Estimates for ideal, clean interfaces

We ran estimated r2SCAN+rVV10 on cubic TmAu(111) grown on cubic CuI(110) (remark: this method failed a lab check: work of separation) and found that its work per unit area to separate the interface into two free surfaces is 1.59 J/m2.
When P63/mmc Re(0001) on Im-3m Mo(110) is calculated with estimated r2SCAN+rVV10, the work per unit area to separate the interface into two free surfaces is 5.62 J/m2.